Machine-learning estimates for known or invented materials:

With ML-r2SCAN, we obtain for ZrHf6Ce6Ge3N17 (R3m) a plasma frequency of 1.5 eV.
Calculations on BeMgBa4Se6 (Pnma) with ML-GW (G₀W₀@HSE06) yield an estimated energy band gap of 3.7 eV.
With ML-r²SCAN+rVV10, we obtain for monolayer SnS2 on Os(0001) an unrelaxed W_sep of 5.9 J/m^2.
Calculations on I solute in Al at 550 K with ML-r2SCAN yield a free energy change per solute atom on segregation from the bulk to grain boundaries of -1.8 eV.
Calculations on the interface between Sb(0001) and orthorhombic perovskite-structured LaScO3(010) with ML-r²SCAN+rVV10 (remark: this method failed a lab check) yield a work of separation W_sep of 0.8 J/m^2.
Calculations on Zr3Se2Cl4 (P3m1) with ML-r²SCAN+rVV10 yield a heat of formation of -1.9 eV/atom.
With an ML model of the study of a defect (r²SCAN+rVV10, against HSE06's band edges), we obtain for Nb on Zr's site in ZrS2 (P-3m1) (remark: further charges may be stable) a ΔHf of the defect at EF = E_VBM + Eg/2 in its most favorable growth limit of 0.5 eV.
Calculations on a stack of two Bi2TeS2 monolayers with ML-r²SCAN+rVV10 (remark: this method failed a lab check) yield an ideal work of separation of 0.28 J/m^2.